Machine-learning estimates:

With ML-r2SCAN+rVV10, we obtain for Au6Rb3CsSe5 (P31m) a formation energy with SOC of -0.67 eV/atom.
Calculations on Au6CuPdBa2 (C2/m) with ML-r²SCAN yield a formation energy with SOC of -0.49 eV/atom.
Calculations on Zn7Hg8CuO16 (P-1) with ML-r²SCAN yield a formation energy with SOC of -0.90 eV/atom.
With ML-r2SCAN+U, we obtain for GaTlFr2F6 (Fm-3m) a formation energy with SOC of -2.82 eV/atom.